Predictions of a model fitted to DFT for known or invented materials:

When Ge at infinite dilution in Ru (P63/mmc, No. 194) is calculated with ML-r2SCAN, the heat of solution with respect to the pure elemental solute is 0.22 eV. We ran ML-HSE06 on a learned potential's paths on Sm vacancy diffusion in O11Sm2Te4 (C2/c, No. 15) (ion charge: 3, path: the easiest) and found that its Em is 2.14 eV. We ran ML-r2SCAN on ordered Mg1.25Hg0.75BeSe3 (Cmcm, No. 63) and found that its electronic part of the relative permittivity at the r²SCAN level is 6.05. We ran ML-r2SCAN on Hf2ZrNi2 (I41/amd) and found that its G is 40.1 GPa. When the C22H28N6O8Zn (10-1) surface (P-1, No. 2) (from the bulk band edges) is calculated with ML-r2SCAN+rVV10, the E_vac − E_VBM is 5.52 eV. We ran ML-r2SCAN on BaCu2GeSe4 (I-4, No. 82) and found that its electronic part of the relative permittivity at the r²SCAN level is 9.4. When Al4Ag2SnSeS7 (Pmmn) (at 300 K) is calculated with ML-r2SCAN, the isotope-pure lattice thermal conductivity (LTC) is 1.71 W m-1 K-1. When a neutral vacant N site in N2WY (P63/mmc, No. 194) (N-rich) is calculated with ML-r2SCAN, the formation energy E_f is 1.45 eV. When the Ca2Mn3O8 (131) surface (C2/m, No. 12) (from the bulk band edges) is calculated with ML-HSE06, the E_vac − E_VBM is 7.29 eV. We ran ML-r2SCAN+rVV10 with HSE06 band edges on a TaB(010)/Ba2ZnSb2(010) Schottky contact (remark: this method failed a lab check) and found that its electron Schottky barrier is 0.08 eV. When CaF6La3 (Cmmm, No. 65) is calculated with ML-HSE06, the estimated band-gap energy is 0.05 eV. When the interchange of one W atom and one C atom in C5VW4 (P63/mmc, No. 194) (charge: 0) is calculated with ML-r2SCAN, the swap energy ΔE_swap for two nearby atoms is 9.65 eV.